Predictions of a model fitted to DFT (not first-principles results):

ML-r2SCAN+rVV10 predicts that trigonal NiTe$_{2}$(0001) on top of cubic Si(100) (remark: this method failed a lab check) has a work of separation (WoS) of 1.24 J/m2. ML-r2SCAN+rVV10 gives I41/amd YPO4(110) on Fm-3m PbS(100) (remark: this method failed a lab check) a work of separation (WoS) of 0.40 J/m2. ML-r2SCAN+rVV10 gives Pnnm CrB4(101) on F-43m BAs(111)A, fit 3 (remark: this method failed a lab check) a work of separation (WoS) of 2.76 J/m2. ML-r2SCAN+rVV10 gives P3221 SiO2(10-10) on R-3m RbHoSe2(10-14) (remark: this method failed a lab check) a work of separation (WoS) of 1.30 J/m2. ML-r2SCAN+rVV10 gives 3C-Ag(100) on top of SnSe(100) [Pnma] (remark: this method failed a lab check) a work of separation (WoS) of 0.88 J/m2. ML-r2SCAN+rVV10 gives Fm-3m DyH2(111) on P63/mmc V2GaC(0001) (remark: this method failed a lab check) a work of separation (WoS) of 2.72 J/m2. ML-r2SCAN+rVV10 gives cubic SrO(100) on top of tetragonal AgLaOS(001) (remark: this method failed a lab check) a work of separation (WoS) of 1.03 J/m2. ML-r2SCAN+rVV10 predicts that mullite-type Bi$_{2}$Al$_{4}$O$_{9}$(100) on top of B2 NdCd(100), coincidence cell 2 (remark: this method failed a lab check) has a work of separation (WoS) of 3.52 J/m2. ML-r2SCAN+rVV10 gives tetragonal AlInAs$_{2}$(112) [zincblende (110)] on top of cubic SrTiO$_{3}$(100) (remark: this method failed a lab check) a work of separation (WoS) of 0.86 J/m2. ML-r2SCAN+rVV10 predicts that cubic MgAu(110) on top of cubic Co$_{2}$MnSi(111) (remark: this method failed a lab check) has a work of separation (WoS) of 2.91 J/m2. ML-r2SCAN+rVV10 predicts that tetragonal Sr$_{2}$Nb$_{5}$O$_{9}$(001) on top of cubic In$_{2}$O$_{3}$(100) (remark: this method failed a lab check) has a work of separation (WoS) of 2.17 J/m2. ML-r2SCAN+rVV10 predicts that P4mm BaTiO3(110) on P63/mmc GaS(0001) (remark: this method failed a lab check) has a work of separation (WoS) of 0.30 J/m2. ML-r2SCAN+rVV10 predicts that tetragonal Y$_{2}$BiO$_{2}$(101) on top of cubic AlAs(111)A, coincidence cell 2 (remark: this method failed a lab check) has a work of separation (WoS) of 1.42 J/m2. ML-r2SCAN+rVV10 predicts that trigonal Nd$_{2}$O$_{2}$Se(01$\bar{1}$1) on top of β-Co(100) (remark: this method failed a lab check) has a work of separation (WoS) of 1.48 J/m2. ML-r2SCAN+rVV10 predicts that P42/mnm FeF2(001) on F-43m InAs(110) (remark: this method failed a lab check) has a work of separation (WoS) of 0.76 J/m2. ML-r2SCAN+rVV10 gives orthorhombic Sr$_{2}$SnS$_{4}$(010) on top of tetragonal AlGaAs$_{2}$(100) [zincblende (110)] (remark: this method failed a lab check) a work of separation (WoS) of 0.74 J/m2. ML-r2SCAN+rVV10 predicts that monoclinic Ir$_{4}$Si$_{5}$(001) on top of hexagonal AlN(11$\bar{2}$0) (remark: this method failed a lab check) has a work of separation (WoS) of 2.62 J/m2. ML-r2SCAN+rVV10 predicts that Pm-3m ScF3(110) on P63/mmc MoTe2(0001) (remark: this method failed a lab check) has a work of separation (WoS) of 0.15 J/m2. ML-r2SCAN+rVV10 predicts that orthorhombic YF$_{3}$(111) on top of B2 TlCl(100) (remark: this method failed a lab check) has a work of separation (WoS) of 0.43 J/m2. ML-r2SCAN+rVV10 gives cubic SiC$_{2}$N$_{4}$(110) on top of rhombohedral BiI$_{3}$(0001) (remark: this method failed a lab check) a work of separation (WoS) of 0.12 J/m2. ML-r2SCAN+rVV10 gives R-3m PdCoO2(01-12) on P6/mmm NbAu2(10-11) (remark: this method failed a lab check) a work of separation (WoS) of 2.54 J/m2. ML-r2SCAN+rVV10 gives I41md NbP(103) on P4/mmm MnPt(101) (remark: this method failed a lab check) a work of separation (WoS) of 2.95 J/m2. ML-r2SCAN+rVV10 gives orthorhombic Pd$_{3}$B(110) on top of tetragonal Bi$_{2}$O$_{2}$Se(103) (remark: this method failed a lab check) a work of separation (WoS) of 1.58 J/m2. ML-r2SCAN+rVV10 gives rutile-type RuO$_{2}$(101) on top of rock-salt NbN(100) (remark: this method failed a lab check) a work of separation (WoS) of 3.22 J/m2. ML-r2SCAN+rVV10 predicts that tetragonal TaRu(111) on top of orthorhombic CuTe(001), coincidence cell 2 (remark: this method failed a lab check) has a work of separation (WoS) of 2.09 J/m2. ML-r2SCAN+rVV10 predicts that rhombohedral CdCl$_{2}$(0001) on top of cubic Sr$_{3}$SnO(100) (remark: this method failed a lab check) has a work of separation (WoS) of 0.98 J/m2. ML-r2SCAN+rVV10 gives hexagonal Ta$_{2}$AlC(0001) on top of α-Ge$_{3}$N$_{4}$(10$\bar{1}$0) (remark: this method failed a lab check) a work of separation (WoS) of 3.91 J/m2. ML-r2SCAN+rVV10 gives P-3m1 HfSe2(0001) on F-43m ZnSe(110) (remark: this method failed a lab check) a work of separation (WoS) of 0.23 J/m2. ML-r2SCAN+rVV10 gives hexagonal Sc$_{2}$O$_{2}$S(0001) on top of orthorhombic ScAlN$_{2}$(010) [wurtzite (10-10)], coincidence cell 2 (remark: this method failed a lab check) a work of separation (WoS) of 1.50 J/m2. ML-r2SCAN+rVV10 gives I41/amd Sn(110) on I4/mmm SrGa4(101) (remark: this method failed a lab check) a work of separation (WoS) of 1.49 J/m2. ML-r2SCAN+rVV10 gives tetragonal AlInP$_{2}$(100) [zincblende (110)] on top of half-Heusler ZrCoBi(110) (remark: this method failed a lab check) a work of separation (WoS) of 2.19 J/m2. ML-r2SCAN+rVV10 predicts that B1 NdS(100) on top of tetragonal KAlF$_{4}$(001) (remark: this method failed a lab check) has a work of separation (WoS) of 0.18 J/m2.